Estimates, from a fitted model

For each compound: ML-estimated φ [eV]; ML-estimated Debye temperature Θ_D [K]; ML-estimated compression modulus [GPa]; ML-estimated enthalpy of formation [eV/atom]
Ta3Si: 4.1 280 210 -0.35
LiH₂₁PO₃N₇: 4.9 410 16.8 -0.63
Zr0.95Hf0.05C0.91: 3.8 690 222 -1.07
Gd₀.₉₄Tb₀.₀₆: 3.1 180 37.8 -0.08
Zr₀.₀₃Hf₀.₉₇B: 3.8 490 197 -0.85
Fe₁.₀₄Sb₀.₄₇Se₀.₅₃: 4.6 240 52 -0.22
Co₂.₈₅Fe₀.₁₅Ni: 4.8 460 191 -0.04
Sr₃S₄: 3.7 290 49.3 -2.05
Pr₄Ti₃CdPd₁₀: 3.8 210 112 -0.72
Ba0.15Sr0.85TiO3: 4.3 500 160 -3.47
Sn₈Cu₅: 4.4 240 73 -0.06
orthorhombic K₂WSe₄ (Pnma, No. 62): 4.3 130 14.3 -0.88
As2Au0.75Ga0.25O5: 6.0 260 45.7 -1.20
Ca₄ZnSi₂N₆: 3.6 560 120 -1.24
K₃TbI₈Br₂: 5.0 110 10.8 -1.36
SeCl₃: 5.5 140 8.4 -0.45